Neural-network predictions (not calculations)

| Crystal | Functional | Remark | Work of interfacial separation [J/m^2] |
|---|---|---|---|
| Fm-3m BaSe(100) on F-43m BN(110), fit 2 | ML-r2SCAN+rVV10 | this method failed a lab check | 0.41 |
| C2/c SrGeO3(10-1) on R-3m GeSb2Te4(0001) | ML-r2SCAN+rVV10 | this method failed a lab check | 0.29 |
| film of MgCl2 (0001) on TiC (100) | ML-r2SCAN+rVV10 | this method failed a lab check | 0.29 |
| film of Ba5Sb4 (001) on YOF (0001) | ML-r2SCAN+rVV10 | this method failed a lab check | 0.36 |
| film of AlN (10-10) on Ba2ZnO3 (001) | ML-r2SCAN+rVV10 | this method failed a lab check | 1.97 |
| film of ScPdSb (110) on ZnGa2O4 (100) | ML-r2SCAN+rVV10 | this method failed a lab check | 2.21 |
| film of V5Si3 (110) on HfSiO4 (100) | ML-r2SCAN+rVV10 | this method failed a lab check | 1.70 |
| film of Ti (0001) on MgI2 (0001) | ML-r2SCAN+rVV10 | this method failed a lab check | 0.56 |
| film of AlN (11-20) on B (01-12) | ML-r2SCAN+rVV10 | this method failed a lab check | 3.71 |
| film of TmMg (110) on Zr (0001) | ML-r2SCAN+rVV10 | this method failed a lab check | 2.72 |
| Fm-3m Co2MnSi(110) on Fm-3m K2SiF6(110) | ML-r2SCAN+rVV10 | this method failed a lab check | 0.30 |
| film of Ca (100) on TaRuSb (100) | ML-r2SCAN+rVV10 | this method failed a lab check | 2.07 |
| film of MgBr2 (0001) on Si3Ge (112) [diamond structure (110)] | ML-r2SCAN+rVV10 | this method failed a lab check | 0.19 |
| film of InGaN2 (100) [wurtzite (11-20)] on PtCoO2 (0001) | ML-r2SCAN+rVV10 | this method failed a lab check | 4.03 |
| P63/mmc Lu(0001) on Fm-3m SrO(100) | ML-r2SCAN+rVV10 | this method failed a lab check | 1.15 |
| P-3m1 Nd2O3(01-11) on Pmn21 Cu2CdSiS4(010) | ML-r2SCAN+rVV10 | this method failed a lab check | 0.74 |
| film of RuB2 (001) on PmPo (100) | ML-r2SCAN+rVV10 | this method failed a lab check | 2.22 |
| film of Ir2P (111) on YRh2 (110) | ML-r2SCAN+rVV10 | this method failed a lab check | 3.85 |
| film of TlBr (110) on TlSbTe2 (10-14) | ML-r2SCAN+rVV10 | this method failed a lab check | 0.40 |
| film of Cu3Sn (001) on CaSnF6 (01-12) | ML-r2SCAN+rVV10 | this method failed a lab check | 0.31 |
| Fm-3m Ar(100) on C2/m MnPS3(001) | ML-r2SCAN+rVV10 | this method failed a lab check | 0.14 |
| film of V2B3 (010) on ε-GaSe (0001) | ML-r2SCAN+rVV10 | this method failed a lab check | 1.31 |
| film of Ni2Si (100) on TiO2 (101) [I41/amd] | ML-r2SCAN+rVV10 | this method failed a lab check | 1.39 |
| P21/c HfO2(10-1) on Cmc21 Sr2Nb2O7(010), fit 2 | ML-r2SCAN+rVV10 | this method failed a lab check | 1.23 |